{"formula": "TiGe2F8", "sg": "C2/m", "xc": "ML-DFT-r2SCAN", "effective mass of a hole (m*h) [m_e]": 2.05}
{"formula": "Pm-3m ScRh3(110) contact on Ia-3 Y2O3(110)", "xc": "ML-r2SCAN+rVV10 with HSE06 band edges", "remark": "this method failed a lab check", "φBn [eV]": 1.68}
{"formula": "ZnP4", "sg": "P2_1/c", "xc": "ML-DFT-r2SCAN", "effective mass of a hole (m*h) [m_e]": 0.33}
{"formula": "a-B2O3-GeO2-Y2O3 (30.5 mol% GeO2 and 11.9 mol% Y2O3, balance B2O3)", "xc": "ML-DFT-r2SCAN", "remark": "a learned potential made the glass", "low-frequency dielectric constant": 6.27}
{"formula": "(100)-oriented Rh2O3 surface", "sg": "C2/m", "xc": "an ML model of the study of adsorption in HSE06+D4 (starting from r2SCAN's structures)", "ΔE_ads(NH3) at the HSE06-D4 level [eV]": -1.74}
{"formula": "RbEu(SeO4)2", "sg": "C2/c", "case": "at 300 K", "xc": "ML-DFT-r2SCAN", "lattice thermal conductivity κl in the absence of isotopic disorder [W/mK]": 1.12}
{"formula": "a-Hf0.78Ti0.22O2", "xc": "ML-r2SCAN+rVV10", "remark": "a learned potential made the glass", "mass density ρm [g/cm^3]": 8.40}
{"formula": "CdAl4P4Te", "sg": "R3m", "xc": "ML-r2SCANh", "static dielectric constant κ": 9.7}
{"formula": "amorphous ZrO2-doped Bi2O3 (18.2 mol% ZrO2)", "xc": "ML-r2SCAN+rVV10", "remark": "a learned potential made the glass", "mass density ρm [g/cm^3]": 8.07}
{"formula": "Zr9CrPWC7", "sg": "Cm", "xc": "ML-DFT-r2SCAN", "modulus of rigidity (G) [GPa]": 121}
{"formula": "Sc4Ga5Te3Pd6", "sg": "Pmma", "xc": "ML-r2SCAN, from the Fermi surface", "mean plasma energy ħω_p [eV]": 2.77}
{"formula": "Pt3Te2", "sg": "I4/mmm", "case": "Pt_Te + Te_Pt antisite pair, charge: 0", "xc": "ML-r2SCAN+rVV10", "formation energy of a close antisite pair [eV]": 2.40}
{"formula": "Cu(100)/1L ZrS2 contact", "xc": "ML-r2SCAN+rVV10", "unrelaxed work of adhesion [J/m²]": 1.27}
{"formula": "amorphous As31Ge9Se41Te19", "xc": "an ML model of a learned potential", "ρ_mass [g/cm^3]": 4.51}
{"formula": "bilayer Bi3Se4", "xc": "ML-r2SCAN+rVV10", "remark": "this method failed a lab check", "work of adhesion (Wad) [J/m²]": 0.315}
{"formula": "β-In0.25Ga1.75O3/β-Al1.5In0.5O3 heterojunction, strained to β-Al0.5Ga1.5O3 (010)", "xc": "an ML model of a dielectric-dependent hybrid + spin-orbit coupling", "remark": "this method failed a lab check", "ΔEc (β-Al1.5In0.5O3 relative to β-In0.25Ga1.75O3) [eV]": 1.05}
{"formula": "K2NbF6", "sg": "Fm-3m", "xc": "ML-DFT-HSE06", "high-frequency dielectric constant": 1.99}
{"formula": "SnS", "sg": "Pnma", "case": "neutral vacant sulfur site (VS), S-rich regime", "xc": "ML-r2SCAN+rVV10", "defect formation enthalpy ΔHf [eV]": 2.52}
{"formula": "amorphous Ge37Si14Ga8S29Te12", "xc": "ML-DFT-HSE06", "remark": "a learned potential made the glass", "estimated band gap excluding tail states [eV]": 1.75}
{"formula": "Ra2Ta2O7", "sg": "Imma", "xc": "ML-GW (G₀W₀@r2SCAN)", "estimated band gap [eV]": 4.58}
{"formula": "Ta(110)/C-ended ζ-Fe2N-structured W2C(110) interface", "xc": "ML-r2SCAN+rVV10", "remark": "this method failed a lab check", "separation work [J/m²]": 4.68}
{"formula": "a-S58As42", "xc": "an ML model of a learned potential", "ρ_mass [g/cm^3]": 3.02}
{"formula": "HfZrGe2Te12", "sg": "R3c", "xc": "ML-r2SCAN+rVV10", "effective mass of a hole (m*h) [m_e]": 0.54}
{"formula": "As2Pd3Pt4Rh4", "sg": "Amm2", "xc": "ML-DFT-r2SCAN", "Drude plasma frequency [eV]": 3.63}